Approximate values from a learned model for known or invented materials:

formula, symmetry, system, functional, remark, result
Sc3Ti on amorphous HfO2, -, -, ML-r2SCAN, a learned potential made the glass; this method failed a lab check, effective work function (EWF) 3.37 eV
Ru6Pd2Ac8Br3, P63/mmc, (10-10) surface, an ML model of the study of adsorption in HSE06 (starting from r²SCAN's structures), -, energy of nitrogen adsorption with the Heyd–Scuseria–Ernzerhof (HSE06) functional -0.95 eV
LaNb7Ta8C16 (lanthanum niobium tantalum carbide), #2, -, ML-r2SCAN, -, incompressibility 294 GPa
SrTh(ScO3)2, #31, -, ML-HSE06, -, static relative permittivity 27.6
Si0.44Sc0.32Al0.24O1.72 glass, -, -, an ML model of a learned potential, -, density 2.81 g/cm^3
Mn-Cd compound MnCd, #221, (211) facet, ML-r2SCAN, -, vacuum work function 4.05 eV
PrTmS3 (praseodymium thulium sulfide), #11, -, ML-r2SCAN, -, average linear thermal expansion coefficient at 300 K 10.3 ppm/K
Pd-Cu-Au-In compound PdCuAuIn, #216, -, ML-r2SCAN, -, incompressibility 143 GPa
Mg2Er on 6H-SiC(000-1), -, -, ML-r²SCAN with HSE06 band edges, this method failed a lab check; 4f levels left out, n-type Schottky barrier 1.29 eV
V2Cr2Mn, Cmcm, (100) surface, ML-r2SCAN, -, surface energy per unit area 2.44 J/m2
Cs3ZrOF5, #107, -, ML-HSE06, -, predicted Eg 6.25 eV
Hg2BeTe3 (mercury beryllium telluride), #44, (100) facet, ML-r2SCAN, -, valence band maximum below the vacuum level 5.22 eV
Cs2Y2UTe6 (cesium yttrium uranium telluride), #12, evaluated at temperature T = 300 K, ML-r²SCAN+rVV10, -, isotope-pure lattice thermal conductivity (LTC) 1.15 W/(m·K)
Ca5SeTe4, #139, -, ML-r2SCAN, -, r2SCAN electronic dielectric constant 5.66
1L GaS/Ag (110) interface, -, -, ML-r²SCAN+rVV10, -, work per unit area to rigidly separate the interface 0.50 J/m2
HfTi2Nb2Ga3N3(-112) surface, #2, -, ML-r2SCAN, -, vacuum work function 3.82 eV
"silicon scandium lanthanum oxynitride glass (Sc/(Si+Sc+La) = 0.29, La/(Si+Sc+La) = 0.06, N/(N+O) = 0.17)", -, -, ML-r2SCAN, a learned potential made the glass, formation energy per atom (ΔEf) -2.82 eV/atom
Cs3IO5, Cmcm, N on O's site, ML-DD-RSH-CAM, further charges may be stable, acceptor level (0/-) above Ev 4.87 eV
Ag2MgGeTe4, #121, "Ag diffusion via vacancies, ion charge: 1, path: the easiest", ML-HSE06 on a learned potential's paths, -, migration energy barrier 0.66 eV
crystalline Ti3TaN4 on amorphous SiO2, -, -, ML-r2SCAN, a learned potential made the glass; this method failed a lab check, effective work function (EWF) 3.48 eV
PdTa2O6, Immm, -, ML-r2SCAN, -, ΔEf -2.46 eV/atom
Yb3Ge5 on InP(001), -, -, ML-r2SCAN, -, specific interface energy γi 0.16 J/m2
LiSrIn4, Immm, -, ML-r²SCAN+rVV10, -, incompressibility 40.4 GPa
NbIr3/CdS (0001) interface, -, -, ML-r2SCAN, -, specific interface energy γi 1.31 J/m2